Estimates, from a fitted model

ML-estimated T_m [K]:
magnesium silicide (MgSi) = 1164
ordered Zn0.25Cd0.75F2 = 1193
Sm26In9W8 intermetallic = 1365
rubidium tantalum telluride (RbTaTe3) = 1169
YV3O9 (space group C2221) = 1297
rubidium praseodymium iodide (Rb3PrI6) = 882
samarium gold silicide (SmAu3Si7) = 1292
Ce2Cd2Au intermetallic = 1225
CdSeMoO6 = 958
trigonal strontium calcium antimonide (SrCa2Sb2) (space group P-3m1) = 1618
Ta2SbI11Cl8 = 527
SmIn5Fe intermetallic = 1157
CuSr2 intermetallic = 798
Cs15Nd5Br18Cl12 = 1023
Ta3AsCl18 = 474
Ba8Ni3As2Cl12O10 = 1317